C₃H₅NO₂CrZn (No. 19), neutral carbon-site vacancy (V_C), carbon-rich environment | ML-r²SCAN+rVV10 | formation energy: 0.44 eV
BaNa₂SrN₂ (No. 62) | ML-r2SCAN meta-GGA | bulk modulus: 45.2 GPa
NaHgPO4 (Cmcm) | ML-r²SCAN, quasi-harmonic to first order | mean linear thermal expansion at 300 K by r2SCAN: 16.6 10⁻⁶/K
Zr₉Bi₅Rh₆C₁₀ (No. 164) | ML-r²SCAN+rVV10 | bulk modulus: 122 GPa
δ-tantalum oxide nitride | ML-HSE06 hybrid DFT | predicted band gap: 2.79 eV
a-Fe₅₄Hf₄₆ | ML-r2SCAN meta-GGA (remark: a learned potential made the glass) | density: 11.76 g/cm³
Fm-3m LaN(100) on I-42d CuGaS2(110) | ML-r²SCAN+rVV10 (remark: this method failed a lab check) | work of separation: 1.11 J/m²
Gd2SnO5 (C2/c), Gd and Sn on each other's sites, charge: 0 | ML-r2SCAN meta-GGA | energy to exchange two nearby atoms: 1.70 eV
non-crystalline Ta₂O₅-La₂O₃-Nb₂O₅ (30 mol% La₂O₃ and 24 mol% Nb₂O₅, balance Ta₂O₅) | ML-r²SCAN+rVV10 (remark: a learned potential made the glass) | formation energy: -3.24 eV/atom
In₀.₃₇₅Ga₀.₆₂₅As₀.₅₆₂₅P₀.₄₃₇₅/AlAs₀.₅Sb₀.₅ heterojunction on In₀.₃₇₅Al₀.₆₂₅As(001) | ML-HSE06+SOC (remark: this method failed a lab check) | hole barrier from the first layer into the second: -0.13 eV
CrNiSi (No. 62) | ML-r²SCAN, quasi-harmonic to first order | mean linear thermal expansion at 300 K by r2SCAN: 10.4 10⁻⁶/K
V₇In₈CrF₄₀ (No. 2) | ML-HSE06 hybrid DFT | predicted band gap: 1.84 eV